ML-r2SCAN on a learned potential's paths gives Ba migration by the interstitial mechanism in BaF2 (Fm-3m) (charge: 2, path: the easiest) a migration barrier of 1.31 eV.
ML-r2SCAN predicts that the (01-12) face of GaAl(BO3)2 (No. 148) has a surface energy of 1.25 J/m².
ML-HSE06 with spin–orbit coupling predicts that the Al0.75Ga0.25As/In0.5Ga0.5P heterojunction, (110) orientation, at the in-plane lattice constant of GaAs (remark: this method failed a lab check) has a hole barrier from the first layer into the second of 0.05 eV.
ML-r2SCAN predicts that the (301) surface of AlIr8 (I4/mmm) has an adsorption energy of F by r2SCAN of -0.24 eV.
ML-r2SCAN predicts that the NbRh–3C-SiC(110) interface has an interface energy of 1.67 J/m².
ML-DD-RSH-CAM predicts that a Sb antisite on the S site (Sb_S) in Bi3SbS6 (No. 6) (remark: further charges may be stable) has a transition level above valence band (0/-1) of 0.61 eV.
ML-r2SCAN+rVV10 gives SbGeTe2 (P-6m2) a bulk modulus of 42.6 GPa.
ML-r2SCAN predicts that the Zr3Ir–Cd2SeTe(001) interface has an interface energy of -0.47 J/m².
ML-r2SCAN+rVV10 predicts that Ba10Y6Er3Sb9P6 (No. 111) has a plasma frequency of 1.45 eV.
ML-HSE06 predicts that glassy (SiO2)0.883(La2O3)0.117 (remark: a learned potential made the glass) has an estimated gap with tail states of 5.84 eV.
ML-r2SCAN+U gives BaSrTiF6 (No. 156) an estimated band gap of 1.73 eV.
ML-r2SCAN gives a neutral Se vacancy in Ho3InSe2 (Immm) (Se-rich) a defect formation energy of 4.91 eV.